Surrogate-model predictions

{"formula": "tungsten disulfide", "sg": "P63/mmc", "case": "diffusion of interstitial Cl, bulk 2H, charge state -1", "xc": "ML-hybrid DFT (HSE06)", "migration barrier [eV]": 0.98}
{"formula": "Ni", "sg": "Fm-3m", "case": "C migration by the vacancy mechanism, fcc, on Ni's site, paired with a vacancy of Ni", "xc": "estimated DFT (r2SCAN)", "migration barrier [eV]": 1.24}
{"formula": "gallium(III) oxide", "sg": "C2/m", "case": "Vac_O-mediated P_O diffusion, β-phase, charge state +1", "xc": "ML-estimated DFT (r2SCAN)", "migration barrier [eV]": 2.75}
{"formula": "cadmium telluride", "case": "diffusion of interstitial Ge, charge state +4", "xc": "estimated hybrid DFT (HSE06)", "migration barrier [eV]": 1.33}
{"formula": "indium phosphide", "case": "diffusion of interstitial Mn, charge state 0", "xc": "surrogate DFT (r2SCAN)", "migration barrier [eV]": 0.58}
{"formula": "aluminum oxide", "sg": "R-3c", "case": "diffusion of interstitial Zn, corundum, charge state 0", "xc": "surrogate hybrid DFT (HSE06)", "migration barrier [eV]": 1.45}
{"formula": "CaF2", "sg": "Fm-3m", "case": "Br migration by the interstitial mechanism, fluorite-type, charge +1", "xc": "ML-DFT (r2SCAN)", "migration barrier [eV]": 1.19}
{"formula": "titanium disilicide", "sg": "Fddd", "case": "Vac_Si-mediated Hf_Si diffusion, C54", "xc": "surrogate DFT (r2SCAN)", "migration barrier [eV]": 1.68}